a-(Ta2O5)0.42(Al2O3)0.33(La2O3)0.25 by ML-r2SCAN+rVV10 (remark: a learned potential made the glass) -> energy of formation from the elements -3.30 eV/atom
CaBe3Se4 (Pmn21), (010) slab by ML-DFT (r2SCAN) -> E_vac − E_VBM 5.61 eV
LaGaO2 (R-3m), (0001) slab by ML-DFT (r2SCAN) -> surface energy 0.39 J/m^2
YZn4Sn (P6/mmm) by ML-DFT (r2SCAN) -> Drude plasma energy ħΩ_p 5.60 eV
GaN(000-1)/Tb interface by ML-DFT (r2SCAN) -> γ_int -2.70 J/m^2
Ga4TiO8 (C2/m), Ga self-interstitial (Ga_i), under the most favorable growth conditions for the defect by ML-r2SCAN with HSE06 band edges (remark: further charges may be stable) -> midgap formation energy -1.77 eV
amorphous P46Ge20Se34 by ML-r2SCAN+rVV10 (remark: a learned potential made the glass) -> modulus of elasticity in tension 26.4 GPa
MgScO3 (P21/c), neutral O monovacancy (V_O), oxygen-rich environment by ML-DFT (r2SCAN) -> defect formation enthalpy ΔH_f 1.32 eV
interface of KTaO3 with SrSn0.75Hf0.25O3 on SrZr0.25Sn0.75O3(001) by an ML model of a dielectric-dependent hybrid + spin-orbit coupling (remark: this method failed a lab check) -> barrier height for electrons going from KTaO3 to SrHf0.25Sn0.75O3 1.13 eV
Na3SbO3 (I-43m), Ge on Sb's site by ML-r2SCAN with HSE06 band edges (remark: further charges may be stable) -> (0/-) acceptor level above the valence band 2.03 eV
Au(111) on Ti2N(110) (anti-rutile structure) by ML-r2SCAN+rVV10 (remark: this method failed a lab check) -> reversible work per unit area to separate the interface into two free surfaces 3.36 J/m^2
Hf6Ti5S2O20 (P21/c) by ML-r2SCAN, quasi-harmonic to first order -> r2SCAN-calculated average linear thermal expansivity at T = 300 K 6.6 ×10⁻⁶ K⁻¹
trigonal MgCl2(0001)/trigonal CaZn2As2(0001) interface by ML-r2SCAN+rVV10 with HSE06 band edges -> barrier height for holes going from MgCl2 to CaZn2As2 -4.94 eV
B6AsP5 (P3m1), 300 K by ML-r2SCAN+rVV10 -> lattice contribution to thermal conductivity in the isotopically pure limit 273 W/m·K
1L MoSe2/IrTe2 interface by ML-r2SCAN+rVV10 -> unrelaxed interfacial cleavage energy 0.32 J/m^2
LiAs (P21/c), (001) slab by ML-r2SCAN+rVV10 -> E_vac − E_VBM 3.78 eV